Neural-network predictions for materials that may not exist (not calculations):

Q: What does ML-r²SCAN give for Sn4As3P in P4/mmm?
A: The ΔH_f is -0.01 eV/atom.